Machine-learning estimates:

crystal; method; remark; result
a-Hf₀.₇Nb₀.₃O₂.₁₅/gallium nitride interface; ML-r²SCAN with hybrid band edges; "a learned potential made the glass; this method failed a lab check"; CBO (Hf₀.₇Nb₀.₃O₂.₁₅ relative to GaN) 1.2 eV
amorphous Ga2Ba2O5 on monolayer MoSe2; ML-r²SCAN with hybrid band edges; "a learned potential made the glass; this method failed a lab check"; CBO (Ga₂Ba₂O₅ relative to MoSe₂) 2.4 eV
a-Ta₀.₆Si₀.₄O₂.₃/AlGaAs₂ interface; ML-r²SCAN with hybrid band edges; "a learned potential made the glass; this method failed a lab check"; CBO (Ta₀.₆Si₀.₄O₂.₃ relative to AlGaAs₂) 0.6 eV
a-ZrZnO₃/4H-SiC interface; ML-r²SCAN with hybrid band edges; "a learned potential made the glass; this method failed a lab check"; CBO (ZrZnO₃ relative to 4H-SiC) -0.1 eV
a-Hf₀.₉Sc₀.₁O₁.₉₅/4H-SiC interface; ML-r²SCAN with hybrid band edges; "a learned potential made the glass; this method failed a lab check"; CBO (Hf₀.₉Sc₀.₁O₁.₉₅ relative to 4H-SiC) 0.9 eV
a-Tb₂O₃/InAlAs₂ interface; ML-r²SCAN with hybrid band edges; "a learned potential made the glass; this method failed a lab check; 4f levels left out"; CBO (Tb₂O₃ relative to InAlAs₂) 1.5 eV
a-Be₀.₅Si₀.₅O₁.₀₉N₀.₂₇/gallium nitride interface; ML-r²SCAN with hybrid band edges; "a learned potential made the glass; this method failed a lab check"; CBO (Be₀.₅Si₀.₅O₁.₀₉N₀.₂₇ relative to GaN) 3.5 eV
a-Si₀.₉Lu₀.₁O₁.₉₅/4H-SiC interface; ML-r²SCAN with hybrid band edges; "a learned potential made the glass; this method failed a lab check"; CBO (Si₀.₉Lu₀.₁O₁.₉₅ relative to 4H-SiC) 2.6 eV
a-Sc₀.₆Sr₀.₄O₀.₇₉N₀.₃₄/4H-SiC interface; ML-r²SCAN with hybrid band edges; "a learned potential made the glass; this method failed a lab check"; CBO (Sc₀.₆Sr₀.₄O₀.₇₉N₀.₃₄ relative to 4H-SiC) 0.0 eV
amorphous Si0.8Nd0.2O1.9 on monolayer WS2; ML-r²SCAN with hybrid band edges; "a learned potential made the glass; this method failed a lab check; 4f levels left out"; CBO (Si₀.₈Nd₀.₂O₁.₉ relative to WS₂) 2.5 eV
a-Si₀.₇Hf₀.₃O₁.₇₁N₀.₁₉/gallium nitride interface; ML-r²SCAN with hybrid band edges; "a learned potential made the glass; this method failed a lab check"; CBO (Si₀.₇Hf₀.₃O₁.₇₁N₀.₁₉ relative to GaN) 3.2 eV
amorphous Y0.8Zr0.2O1.6 on AlGaAs2; ML-r²SCAN with hybrid band edges; "a learned potential made the glass; this method failed a lab check"; CBO (Y₀.₈Zr₀.₂O₁.₆ relative to AlGaAs₂) 1.2 eV